Estimates, from a fitted model

# ML-estimated formation enthalpy [eV/atom]; ML-estimated tensile modulus [GPa]
Li14.778Ni1.642Si4 | -0.24 57
As3RuO7 | -1.31 53
Te2I5 | -0.11 17.0
CsAgS2 | -0.67 20.4
Na3BiF6 | -2.69 52
MoCa3O6 | -2.94 157
Sn2Sr | -0.53 52
BiS0.13Te0.87I | -0.29 27.2